Machine-learning estimates for materials that may not exist (not first-principles results)

We ran ML-r²SCAN on a-Ta0.61Si0.2Al0.13Mg0.06O1.668N0.342 (remark: a learned potential made the glass) and found that its predicted energy gap including band tails is 2.89 eV.
We ran ML-r²SCAN on the H_Na + Na_H antisite pair in C6H5N2NaO6 in C2 (charge: 0) and found that its swap energy ΔE_swap for two nearby atoms is 1.56 eV.
When the (21-1) Cu2Mo2Te5 surface in P21/m is calculated with ML-r2SCAN+rVV10, the γ_surf is 0.32 J m⁻².
We ran ML-r2SCAN with HSE06's shift on a-In9Sb5Te71S15 (remark: a learned potential made the glass; this method failed a lab check) and found that its predicted optical band gap (Tauc) is 0.59 eV.
When Au2Te3Se in P-1 is calculated with ML-r²SCAN, the electron-phonon resistivity at 300 K is 48 μΩ cm.
When BaIr2Al5 in Immm is calculated with ML-r²SCAN, the shear modulus is 43.3 GPa.
When Sb as a dilute alloying solute in Ca in P63/mmc is calculated with ML-r²SCAN, the E_sol relative to the pure solute element is -2.28 eV.
When NiSb2 on AlN(0001) is calculated with ML-r2SCAN with HSE06 band edges (remark: this method failed a lab check), the Schottky barrier height for electrons is 2.20 eV.
When DyFe2Al2B in P4/mmm is calculated with ML-r²SCAN (remark: 4f levels left out), the predicted band gap is 0.00 eV.
When Co66Ta21P13 metallic glass is calculated with ML-r²SCAN (remark: a learned potential made the glass), the mass density (ρ) is 11.09 g cm⁻³.
When an orthorhombic ThSe2(101)/tetragonal InPS4(100) heterostructure is calculated with ML-r2SCAN+rVV10 with HSE06 band edges, the valence band offset (ThSe2 relative to InPS4) is 0.99 eV.
When ZnFeIn2Ga2O7N in P3m1 is calculated with ML-r2SCAN+U and HSE06, the low-frequency dielectric constant is 11.7.